Compound & Symmetry & Case & Theory & Remark & Result \\
\hline
monolayer GeSe on Mo(100) & - & - & ML-r2SCAN+rVV10 & - & unrelaxed W_sep 5.0 J m⁻² \\
SrTi0.25Ge0.75O3/Y0.5Bi0.5ScO3 on NaNbO3(001) & - & - & an ML model of a dielectric-dependent hybrid + spin-orbit coupling & this method failed a lab check & conduction band step from SrTi0.25Ge0.75O3 to Y0.5Bi0.5ScO3 1.0 eV \\
ZrNi2Si2 on BP(110) & - & - & ML-DFT (r2SCAN) & - & specific interfacial energy 1.8 J m⁻² \\
F solute in Cu at 700 K & - & - & ML-DFT (r2SCAN) & - & grain boundary segregation free energy -0.9 eV \\
Hf9Si3Tc3N7 & C2/m, monoclinic & - & ML-r2SCAN, quasi-harmonic to first order & - & direction-averaged linear expansion coefficient α_L(300 K) computed with the r2SCAN functional 6 ppm/K \\
V2HfB2 & I4/mmm, tetragonal & - & ML-DFT (r2SCAN) & - & bulk modulus B 224 GPa \\
Sn2GeS6 & P4_3, tetragonal & V_{S} center & ML-r2SCAN+rVV10 with HSE06 band edges & further charges may be stable & acceptor ionization energy (0/-1) 2.2 eV \\
Lu2Pb4O7 (110) & Iba2, orthorhombic & - & ML-DFT (r2SCAN) & - & valence band maximum below the vacuum level 5.0 eV \\